crystal; space group; case; functional; remark; result
β-(InxGa1−x)2O3 (x = 0.125)–β-AlGaO3 heterointerface on β-Al0.75In0.5Ga0.75O3(001); -; -; an ML model of a dielectric-dependent hybrid+SOC; this method failed a lab check; electron barrier from the first layer into the second 0.97 eV
Li2WN2; R3m; -; ML-DFT-r2SCAN; -; bulk modulus 163 GPa
amorphous Fe60Ta8Ni4P28 (at.%); -; -; ML-DFT-r2SCAN; a learned potential made the glass; density 8.05 g/cm³
ZnO (0001) covered by AuAl2; -; -; ML-r²SCAN with HSE06 band edges; this method failed a lab check; electron barrier -0.85 eV
In0.3125Al0.25Ga0.4375P/Al0.75Ga0.25As on GaP(001); -; -; ML-HSE06+SOC; this method failed a lab check; electron barrier from the first layer into the second -0.14 eV
bilayer VNBr; -; -; ML-r²SCAN+rVV10; this method failed a lab check; work of separation 0.273 J/m²
Pd11Tb3B4; No. 166; -; ML-DFT-r2SCAN; -; plasma frequency 2.98 eV
AlMg2LiTe4; No. 121; neutral Te monovacancy, tellurium chemical potential at its upper limit; ML-r²SCAN+rVV10; -; formation energy 3.55 eV